Neural-network predictions for known or invented materials (not simulated directly)

Formula; Symmetry; Theory; n(0)
Cs7Ge4Br8Cl9; #64; ML-r2SCAN+rVV10 shifted to the HSE06 gap; 1.95